Surrogate-model predictions

estimated HSE06 run on hafnium dioxide [No. 29], P substituting for O complexed with F substituting for O (remark: shallow levels aren't counted) finished: charge-state transition level (8+/6+) referenced to the VBM = 1 eV
surrogate HSE06 run on 4H-carborundum, Si-site vacancy complexed with Au substituting for C (remark: shallow levels aren't counted) finished: charge-state transition level (0/−) referenced to the VBM = 1.42 eV